Rb₃MgAl₂Bi₂Br₁₇ [P-1] by ML-r2SCAN+rVV10 → effective mass of electrons 2.17 mₑ
Ti12Sn3SiO32 [C2] by ML-r2SCAN meta-GGA → effective mass of electrons 2.56 mₑ
RbAg3HfS4 [P-43m] by ML-r2SCAN+rVV10 → effective mass of electrons 0.34 mₑ
Zr₂O₃Te [Pcca] by ML-r2SCAN meta-GGA → effective mass of electrons 1.28 mₑ
Ra₂YBiO₆ [Fm-3m] by ML-r2SCAN meta-GGA → effective mass of electrons 0.44 mₑ
C5H4BaN2O5 [P-1] by ML-r2SCAN+rVV10 → effective mass of electrons 7.3 mₑ
Ag₂HgSiSe₃S [Cm] by ML-r2SCAN+rVV10 → effective mass of electrons 0.143 mₑ
AgZn₂Cl₅ [Cmcm] by ML-r2SCAN+rVV10 → effective mass of electrons 0.42 mₑ
Cs₆Rb₂HfSnO₈ [Pc] by ML-r2SCAN meta-GGA → effective mass of electrons 0.47 mₑ
BaSrSc₂Tl₂Br₁₂ [C2] by ML-r2SCAN+rVV10 → effective mass of electrons 6.1 mₑ
CsTlBr₄ [P2₁2₁2₁] by ML-r2SCAN+rVV10 → effective mass of electrons 0.72 mₑ
AgReH₂Br₈ [P-1] by ML-r2SCAN+rVV10 → effective mass of electrons 1.92 mₑ
CaPbO₃ [P-1] by ML-r2SCAN meta-GGA → effective mass of electrons 0.41 mₑ
SrCoBiO₆ [P312] by ML-r2SCAN+U → effective mass of electrons 3.8 mₑ
CrV7Si3BO16 [R3m] by ML-r2SCAN meta-GGA → effective mass of electrons 9.6 mₑ
Rb₂HoCo₂Se₄ [C2/m] by ML-r2SCAN+rVV10 → effective mass of electrons 2.9 mₑ